Task: estimate the ML-r2SCAN with HSE06 band edges result for Ge on Sb's site in BaSb2O6 (P-31m) (remark: further charges may be stable).
Answer: transition level above valence band (0/-1) 2.0 eV

Task: estimate the ML-HSE06 hybrid DFT result for P on S's site in BS2 (P21/c) (remark: further charges may be stable).
Answer: transition level above valence band (0/-1) 2.1 eV

Task: estimate the ML-DD-RSH-CAM result for Ga on Mg's site in KMgF3 (P63/mmc) (remark: further charges may be stable).
Answer: transition level above valence band (0/-1) 9.3 eV

Q: What does ML-DD-RSH-CAM give for Mg on Sr's site in Sr2MgWO6 (Fm-3m) (remark: further charges may be stable)?
A: The transition level above valence band (0/-1) is 5.2 eV.